These calculated values have been blurred a little, so none is exact.

Using approximate r²SCAN+rVV10 with HSE06 band edges, we find that the hole barrier for the YCu₅(101̄0)/Ge(100) interface (remark: this method failed a lab check: a barrier's change between two metals on one substrate) is -0.11 eV.
At the approximate r²SCAN with HSE06 band edges level, the hole barrier for the interface between Sc₅Si₃ and Si(111), with Sr segregated at the interface (remark: this method failed its lab check) is about 0.48 eV.
The value we adopt for the approximate r²SCAN with HSE06 band edges hole barrier of YGa2 on O-terminated diamond(001) (remark: this method failed its lab check) is 1.0 eV.
At the approximate r²SCAN with HSE06 band edges level, the hole barrier for the interface between Tl and O-terminated diamond(111) (remark: this method failed its lab check) is about 1.83 eV.
The approximate r²SCAN with HSE06 band edges result for the hole barrier of the interface between NbS and Ge(001) (remark: this method failed its lab check) is 0.23 eV.
Going by approximate r²SCAN+rVV10 with HSE06 band edges, the hole barrier for the ScSe(100)/GeSe(100) interface (remark: this method failed a lab check: a barrier's change between two metals on one substrate) should be 1.56 eV.
The table lists the approximate r²SCAN with hybrid band edges hole barrier for the amorphous AlYO₃/GaAs interface (remark: a learned potential made the glass; this method failed its lab check) as 2.72 eV.
For the interface between Ti₃Pt and CdTe(001) (remark: this method failed its lab check), the hole barrier expected from approximate r²SCAN with HSE06 band edges is 0.96 eV.
